Predictions of a model fitted to DFT for materials that may not exist (not simulated directly)

Y2O3 in Pbca, neutral O vacancy, O-rich
functional: ML-DFT (r2SCAN)
defect formation energy: 6.87 eV

trigonal Na₂BaCoV₂O₈ in P3̄, neutral Vac(O), O-rich chemical potentials
functional: ML-DFT (r2SCAN)
defect formation energy: 5.01 eV

tetragonal CsMn₂P₂ in I4/mmm, neutral V(Cs), Cs-rich chemical potentials
functional: ML-DFT (r2SCAN)
defect formation energy: 2.32 eV

tetragonal HfNbIr₆ in P4/mmm, neutral V(Hf), Hf-rich chemical potentials
functional: ML-DFT (r2SCAN)
defect formation energy: 6.00 eV

BaSrTi2O6 in Amm2, neutral O vacancy, O-rich
functional: ML-DFT (r2SCAN)
defect formation energy: 5.54 eV

Hf3ClN in Cmcm, neutral N vacancy, N-rich
functional: ML-DFT (r2SCAN)
defect formation energy: 3.70 eV

tetragonal Be₅ZnGeTe₈ in I4̄, neutral V(Te), Te-rich chemical potentials
functional: ML-r²SCAN+rVV10
defect formation energy: 2.43 eV

orthorhombic MgFeGaO₄ in Imma, neutral V(O), O-rich chemical potentials
functional: ML-r²SCAN+U
defect formation energy: 4.99 eV